| formula | theory | remark | effective work function [eV] |
|---|---|---|---|
| Ni3Ti on amorphous SiO2 | ML-r²SCAN | a learned potential made the glass; this method failed a lab check | 4.19 |
| Ta3Zn gate electrode on amorphous Al2O3 | ML-r²SCAN | a learned potential made the glass; this method failed a lab check | 3.91 |
| Al3Pt gate electrode on amorphous SiO2 | ML-r²SCAN | a learned potential made the glass; this method failed a lab check | 3.94 |
| crystalline Pt3Hf gate electrode on amorphous Al2O3, with 4.5 O/nm² at the interface | ML-r²SCAN | a learned potential made the glass; this method failed a lab check | 5.32 |
| Pb3Zn gate electrode on amorphous HfSiO4 | ML-r²SCAN | a learned potential made the glass; this method failed a lab check | 4.22 |
| largely disordered MgLa gate electrode on amorphous HfO2, with 2 O/nm² at the interface | ML-r²SCAN | a learned potential made the glass; this method failed a lab check | 3.30 |
| Sc3Ru gate electrode on amorphous Al2O3 | ML-r²SCAN | a learned potential made the glass; this method failed a lab check | 3.41 |
| largely disordered Ni3Hf gate electrode on amorphous ZrO2 | ML-r²SCAN | a learned potential made the glass; this method failed a lab check | 3.82 |
| Nb3Sr on amorphous ZrO2 | ML-r²SCAN | a learned potential made the glass; this method failed a lab check | 3.53 |
| Ta3Pb gate electrode on amorphous Al2O3 | ML-r²SCAN | a learned potential made the glass; this method failed a lab check | 4.25 |
| Ta3Hf gate electrode on amorphous Al2O3 | ML-r²SCAN | a learned potential made the glass; this method failed a lab check | 3.74 |
| crystalline IrAg gate electrode on amorphous ZrO2, with 7 O/nm² at the interface | ML-r²SCAN | a learned potential made the glass; this method failed a lab check | 5.92 |
| Sn3Cr gate electrode on amorphous ZrO2, with 2 O/nm² at the interface | ML-r²SCAN | a learned potential made the glass; this method failed a lab check | 4.32 |
| crystalline TaZr gate electrode on amorphous HfO2 | ML-r²SCAN | a learned potential made the glass; this method failed a lab check | 3.60 |
| Ni3Si gate electrode on amorphous Al2O3 | ML-r²SCAN | a learned potential made the glass; this method failed a lab check | 4.35 |
| ZnTi gate electrode on amorphous HfO2 | ML-r²SCAN | a learned potential made the glass; this method failed a lab check | 3.66 |